## C16H28Cl6MnN4 (P-1)
ML-r²SCAN+rVV10 results
effective mass (holes): 26.2 m₀

## Li5PaSe5 (C2/m)
ML-r²SCAN+rVV10 results
effective mass (holes): 1.33 m₀

## LiScSeS (No. 160)
ML-r²SCAN+rVV10 results
effective mass (holes): 0.67 m₀

## Cs2KInF6 (Fm-3m)
ML-DFT (r2SCAN) results
effective mass (holes): 8.5 m₀

## Fr<sub>2</sub>MnFeP<sub>6</sub>H<sub>2</sub>O<sub>20</sub> (No. 2)
ML-r²SCAN+rVV10 results
effective mass (holes): 18.4 m₀

## K<sub>3</sub>ReClF<sub>6</sub> (No. 127)
ML-DFT (r2SCAN) results
effective mass (holes): 36 m₀

## LiNaSn<sub>2</sub>As<sub>2</sub> (No. 156)
ML-r²SCAN+rVV10 results
effective mass (holes): 0.36 m₀

## RaAl<sub>2</sub>As<sub>2</sub>O<sub>7</sub> (No. 155)
ML-DFT (r2SCAN) results
effective mass (holes): 6.1 m₀